Task: estimate the ML-r2SCAN+U result for Cr$_{2}$Sr$_{3}$Si$_{4}$O$_{14}$ (space group C2/c, #15).
Answer: effective hole mass 12.8 mₑ

Q: What does ML-r2SCAN give for GaVO4 (space group I-4)?
A: The effective hole mass is 6.5 mₑ.

Q: What does ML-r2SCAN give for Ca$_{2}$SnO$_{4}$ (calcium orthostannate) (space group Pbam, #55)?
A: The effective hole mass is 3.15 mₑ.

Q: What does ML-r2SCAN+U give for CrNiY$_{2}$O$_{6}$ (space group C2/m, #12)?
A: The effective hole mass is 2.84 mₑ.

Q: What does ML-r2SCAN give for AmK$_{3}$Sb$_{2}$Te$_{6}$ (space group P$\bar{1}$, #2)?
A: The effective hole mass is 2.96 mₑ.

Q: What does ML-r2SCAN give for PaSr$_{2}$NaO$_{6}$ (space group P2$_{1}$/c, #14)?
A: The effective hole mass is 5.3 mₑ.

Task: estimate the ML-r2SCAN+rVV10 result for Zn$_{3}$Mg$_{8}$CaTe$_{12}$ (space group P1, #1).
Answer: effective hole mass 1.22 mₑ

Q: What does ML-r2SCAN+rVV10 give for LuBiBr6 (space group C2)?
A: The effective hole mass is 2.11 mₑ.

Task: estimate the ML-r2SCAN result for NdRb$_{3}$Sb$_{2}$O$_{6}$ (space group P$\bar{3}$m1, #164).
Answer: effective hole mass 1.42 mₑ

Q: What does ML-r2SCAN give for TlInC$_{2}$O$_{6}$ (space group C2/c, #15)?
A: The effective hole mass is 4.8 mₑ.

Q: What does ML-r2SCAN+U give for Ti$_{15}$GaO$_{32}$ (space group Cm, #8)?
A: The effective hole mass is 5.4 mₑ.

Task: estimate the ML-r2SCAN+rVV10 result for ThInLiCl$_{6}$ (space group P$\bar{3}$1c, #163).
Answer: effective hole mass 1.06 mₑ

Q: What does ML-r2SCAN+rVV10 give for Tc$_{3}$MnCs$_{4}$Te$_{4}$Br$_{24}$ (space group P312, #149)?
A: The effective hole mass is 8.8 mₑ.

Task: estimate the ML-r2SCAN result for GaY$_{3}$CaSO$_{9}$ (space group P6$_{3}$, #173).
Answer: effective hole mass 4.2 mₑ

Task: estimate the ML-r2SCAN result for Ba2PoF8 (space group Imm2).
Answer: effective hole mass 6.6 mₑ

Q: What does ML-r2SCAN give for trigonal Rb$_3$LiCr$_2$O$_8$ (space group #164)?
A: The effective hole mass is 5.7 mₑ.

Q: What does ML-r2SCAN+rVV10 give for C17H12BrFTe2O2 (space group P-1)?
A: The effective hole mass is 5.0 mₑ.

Task: estimate the ML-r2SCAN, averaged at 300 K, over all directions result for TiBi$_{4}$Si$_{2}$O$_{12}$ (space group Pnnm, #58).
Answer: average hole effective mass 1.93 mₑ

Q: What does ML-r2SCAN give for OsCa$_{2}$H$_{6}$ (space group Fm$\bar{3}$m, #225)?
A: The effective hole mass is 11.6 mₑ.

Task: estimate the ML-r2SCAN result for Sc$_{3}$Tl$_{2}$FrF$_{12}$ (space group R$\bar{3}$m, #166).
Answer: effective hole mass 9.8 mₑ

Q: What does ML-r2SCAN+U give for K3ZnCdCoF9 (space group Cc)?
A: The effective hole mass is 12.4 mₑ.

Task: estimate the ML-r2SCAN+U result for Mo$_{3}$NiCu$_{6}$Mg$_{6}$O$_{20}$ (space group P2/c, #13).
Answer: effective hole mass 6.9 mₑ

Task: estimate the ML-r2SCAN+rVV10 result for CaScInP3F15 (space group P3m1).
Answer: effective hole mass 7.1 mₑ

Q: What does ML-r2SCAN give for HoBaIO$_{6}$ (space group P1, #1)?
A: The effective hole mass is 7.5 mₑ.